42.5Ta₂O₅·34.3SiO₂·16.4ZnO·6.7La₂O₃ glass | ML-r2SCAN+rVV10 (remark: a learned potential made the glass) | formation energy E_f: -2.98 eV/atom
La₀.₈Zr₀.₂O₁.₄₈₃N₀.₀₇₈ glass | ML-r2SCAN+rVV10 (remark: a learned potential made the glass) | formation energy E_f: -3.57 eV/atom
Si₀.₇₁Hf₀.₂₉O₀.₈N₀.₈ glass | ML-r2SCAN+rVV10 (remark: a learned potential made the glass) | formation energy E_f: -2.14 eV/atom
67.5ZnO·23.8Y₂O₃·8.6Nb₂O₅ glass | ML-r2SCAN+rVV10 (remark: a learned potential made the glass) | formation energy E_f: -2.71 eV/atom
amorphous Ge27Sb51Te22 | ML-r2SCAN+rVV10 (remark: a learned potential made the glass) | formation energy E_f: 0.11 eV/atom
35.4ZrO₂·14.3La₂O₃·27.4TeO₂·22.9HfO₂ glass | ML-r2SCAN+rVV10 (remark: a learned potential made the glass) | formation energy E_f: -3.06 eV/atom
Co₅₂Si₃₇C₁₁ glass | ML-r²SCAN (remark: a learned potential made the glass) | formation energy E_f: -0.09 eV/atom
56MgO·44HfO₂ glass | ML-r2SCAN+rVV10 (remark: a learned potential made the glass) | formation energy E_f: -3.35 eV/atom
86SiO₂·14WO₃ glass | ML-r2SCAN+rVV10 (remark: a learned potential made the glass) | formation energy E_f: -2.82 eV/atom
76.5SiO₂·17.9P₂O₅·5.6Al₂O₃ glass | ML-r2SCAN+rVV10 (remark: a learned potential made the glass) | formation energy E_f: -2.77 eV/atom
79CaO·21WO₃ glass | ML-r2SCAN+rVV10 (remark: a learned potential made the glass) | formation energy E_f: -2.95 eV/atom
amorphous Ge24As24Se52 | ML-r2SCAN+rVV10 (remark: a learned potential made the glass) | formation energy E_f: -0.10 eV/atom